Machine-learning estimates, not calculations

ML-HSE06 run on diamond cubic Si in Fd-3m, Ga on Si's site next to interstitial N finished: binding energy (positive if they attract) (between neutral defects) = 1.43 eV
ML-estimated HSE06 run on tetragonal zirconium dioxide, Se_{i} migration, charge state +2 finished: migration barrier = 1.48 eV
estimated HSE06 run on HfO2 in Pca21, Sc on Hf's site next to W on Hf's site finished: binding energy (positive if they attract) (Sc_Hf(-1) + W_Hf(+1) → Sc_Hf–W_Hf(0)) = 0.28 eV
surrogate HSE06 run on cubic indium(III) oxide, Sb substitutional on In paired with an interstitial Ni atom finished: binding energy (positive if they attract) (between neutral defects) = 0.1 eV
ML-r²SCAN run on SiC in P63mc, Cr migration by the vacancy mechanism, 4H, on C's site, paired with a vacancy of C, charge 0 finished: migration barrier = 5.11 eV
ML-estimated HSE06 run on monoclinic gallium(III) oxide, Ag substitutional on Ga paired with an In substitutional on Ga (remark: shallow levels aren't counted) finished: transition level above valence band (+2/+1) = 0.18 eV
ML-estimated HSE06 run on cadmium telluride, Ni substitutional on Cd paired with an interstitial H atom finished: binding energy (positive if they attract) (Ni_Cd(0) + H_i(-1) → Ni_Cd–H_i(-1)) = 0.33 eV
surrogate HSE06 run on bixbyite yttria, Pd_{i} migration, charge state +4 finished: migration barrier = 2 eV
estimated HSE06 run on alpha-quartz germania, F substitutional on O paired with an interstitial Co atom (remark: shallow levels aren't counted) finished: transition level above valence band (+3/+2) = 1.54 eV
estimated HSE06 run on zinc oxide, Br substitutional on O paired with an Y substitutional on Zn finished: binding energy (positive if they attract) (Br_O(+1) + Y_Zn(+1) → Br_O–Y_Zn(+2)) = -0.62 eV
surrogate r²SCAN run on silver, vacancy-mediated Sc diffusion on the Ag sublattice finished: migration barrier = 0.61 eV
ML-HSE06 run on rutile tin dioxide, interstitial H atom paired with an interstitial Ni atom finished: binding energy (positive if they attract) (H_i(+1) + Ni_i(0) → H_i–Ni_i(+1)) = 0.35 eV
ML-predicted HSE06 run on aluminum nitride, Ga substitutional on N paired with a La substitutional on Al (remark: shallow levels aren't counted) finished: transition level above valence band (0/-1) = 3.74 eV
ML-predicted HSE06 run on 2H-tungsten disulfide in P63/mmc, hexagonal, Mg substitutional on W paired with an Y substitutional on W finished: binding energy (positive if they attract) (Mg_W(-2) + Y_W(-1) → Mg_W–Y_W(-3)) = -0.35 eV
ML-HSE06 run on HZO in Pc, monoclinic, K substitutional on Zr paired with a Na substitutional on Zr, ordered alloy phase (remark: shallow levels aren't counted) finished: transition level above valence band (-4/-6) = 2.5 eV
ML-estimated HSE06 run on ZnTe in F-43m, interstitial Fe next to interstitial N (remark: shallow levels aren't counted) finished: transition level above valence band (0/-1) = 1.36 eV